Estimated by a model fitted to DFT

| formula | method | remark | result |
|---|---|---|---|
| tetragonal CdAs2 (100)/rhombohedral LaCuO2 (11-20) | ML-r2SCAN+rVV10 | - | work of separation (WoS) 0.76 J/m^2 |
| monoclinic Ta6S (10-1)/tetragonal Pd4S (001) | ML-r2SCAN+rVV10 | - | work of separation (WoS) 4.41 J/m^2 |
| tetragonal Gd2BiO2 (001)/tetragonal Dy2O2Te (103) | ML-r2SCAN+rVV10 | this method failed a lab check: work of separation | work of separation (WoS) 1.5 J/m^2 |
| tetragonal ZrSiO4 (100)/tetragonal CdSnAs2 (101) | ML-r2SCAN+rVV10 | - | work of separation (WoS) 0.56 J/m^2 |
| tetragonal SrGa4 (101)/cubic Ni3Ge (111) | ML-r2SCAN+rVV10 | - | work of separation (WoS) 2.73 J/m^2 |
| P4/mbm Hf3Si2(111) on Fm-3m Na2S(110) | ML-r2SCAN+rVV10 | this method failed a lab check: work of separation | work of separation (WoS) 1.25 J/m^2 |
| cubic HoS (100)/orthorhombic PtGeSe (010) | ML-r2SCAN+rVV10 | this method failed a lab check: work of separation | work of separation (WoS) 1.42 J/m^2 |
| cubic La (100)/trigonal MgCl2 (0001) | ML-r2SCAN+rVV10 | this method failed a lab check: work of separation | work of separation (WoS) 0.32 J/m^2 |
| P6/mmm LaGa2(10-11) on P42/mnm MgF2(110) | ML-r2SCAN+rVV10 | this method failed a lab check: work of separation | work of separation (WoS) 0.62 J/m^2 |
| interface between Ni (111) and Fe2P-type Pd2Si (0001) | ML-r2SCAN+rVV10 | this method has passed no lab check, and failed one on pairs that react | interfacial cleavage energy 3.46 J/m^2 |
| orthorhombic ZrPtGe (101)/cubic Al (110) | ML-r2SCAN+rVV10 | - | work of separation (WoS) 2.66 J/m^2 |
| tetragonal In (001)/hexagonal Nb3S4 (11-20) | ML-r2SCAN+rVV10 | - | work of separation (WoS) 0.93 J/m^2 |